# Surrogate-model predictions for real and hypothetical materials

According to ML-r²SCAN and r²SCAN+rVV10, MgRb2S3 (P-1) has an ionic dielectric constant ε_ion of 2.83. At the ML-r²SCAN level, Al14Sc3NaO26 (P2_1) shows an ionic dielectric constant ε_ion of 8.1. At the ML-r²SCAN level, Sr2Li2H12PdPt (Fm-3m) shows an ionic dielectric constant ε_ion of 7.7. At the ML-r²SCAN and r²SCAN+rVV10 level, In2BaSe4 (Cccm) shows an ionic dielectric constant ε_ion of 4.14. According to ML-r²SCAN, ZnZrN2 (Pna21) has an ionic dielectric constant ε_ion of 7.8. At the ML-r²SCAN and r²SCAN+rVV10 level, AsMg2GaSe4 (C2/c) shows an ionic dielectric constant ε_ion of 10.1. At the ML-r²SCAN and HSE06 level, KB3S5 (C2) shows an ionic dielectric constant ε_ion of 2.27. At the ML-r²SCAN and HSE06 level, KO3 (potassium ozonide) (Imm2) shows an ionic dielectric constant ε_ion of 2.54. According to ML-r²SCAN, TlAuF4 (I-43m) has an ionic dielectric constant ε_ion of 6.6. At the ML-r²SCAN and r²SCAN+rVV10 level, HfTe5 (hafnium pentatelluride) (Cm) shows an ionic dielectric constant ε_ion of 60. According to ML-r²SCAN+U and HSE06, LiCo(SO4)F (P-1) has an ionic dielectric constant ε_ion of 3.74. At the ML-r²SCAN level, erbium orthoaluminate perovskite shows an ionic dielectric constant ε_ion of 12.4. According to ML-r²SCAN, Al4Ba3K4H22 (P4_2/mcm) has an ionic dielectric constant ε_ion of 6.3. At the ML-r²SCAN level, TiZnTeO6 (P-31c) shows an ionic dielectric constant ε_ion of 17.7. According to ML-r²SCAN, MgSiO3 (magnesium metasilicate) (P2_1/c) has an ionic dielectric constant ε_ion of 4.04. According to ML-r²SCAN+U and HSE06, Fe2Fr3F9 (P6_3/mmc) has an ionic dielectric constant ε_ion of 4.6. According to ML-r²SCAN, BaY2O4 (barium yttrium oxide) (Cmcm) has an ionic dielectric constant ε_ion of 14.9. According to ML-r²SCAN and r²SCAN+rVV10, Ba2H2Te2S (C2/m) has an ionic dielectric constant ε_ion of 5.8. At the ML-r²SCAN level, Mg2CaBa2Sb2F4 (C2) shows an ionic dielectric constant ε_ion of 9.5. According to ML-r²SCAN and r²SCAN+rVV10, AlCa3P3 (Cmce) has an ionic dielectric constant ε_ion of 8.3. According to ML-r²SCAN and r²SCAN+rVV10, In5AsP4 (Cmc2_1) has an ionic dielectric constant ε_ion of 2.69. At the ML-r²SCAN and r²SCAN+rVV10 level, C10H24BrPu2NaO5 (C2) shows an ionic dielectric constant ε_ion of 2.07. At the ML-r²SCAN level, CaTi4As6O24 (R-3) shows an ionic dielectric constant ε_ion of 11.8. According to ML-r²SCAN+U and HSE06, Ta2Cu2O7 (P31m) has an ionic dielectric constant ε_ion of 32.1.